Machine-learned estimates follow: all values approximate what the named method would give, and none is a calculation or measurement. Some random noise has been added.

Next is the complex formed by interstitial vanadium and interstitial Ta in cubic zinc telluride, where ML-estimated HSE puts the pairing energy (neutral defects, positive = bound) at about 1.5 eV.
Result for Cl on O's site next to vanadium on Hf's site in HfSiO4 (I41/amd), ML-estimated HSE level, binding energy Eb (neutral defects, energy released on pairing): 2.5 eV.
What does ML-estimated r²SCAN give for the segregation energy (minimum dopant energy over interface sites minus its energy within the semiconductor) of C at an interstitial site at the junction of CaGe and Ge(001) (remark: an idealized interface)? -1.9 eV.
The ML-estimated HSE functional places the binding energy E_b for neutral pair from neutral constituents (positive means attraction) for a defect pair of hydrogen in an interstitial position and sodium in an interstitial position in zinc-blende SiGe (ordered alloy structure) at 1.2 eV.
The ML-estimated r²SCAN functional places the interfacial segregation energy (energy at the preferred interface site, taking the semiconductor interior as zero) for substitutional Bi at the interface of Hf on Si(110) (remark: an idealized interface) at -1.3 eV.
The ML-estimated HSE functional places the total complex binding energy (summed formation energies of the neutral constituents minus that of the neutral cluster) for a single GaSe2V defect in diamond cubic silicon (#227) at about 6.92 eV.
